Surrogate-model predictions

monoclinic HfO2, complex of an In atom occupying a Hf lattice site and Be at an interstitial site; ML-DFT-HSE06; binding energy (positive if they attract) (In_Hf(-1) + Be_i(0) → In_Hf–Be_i(-1)) 0.26 eV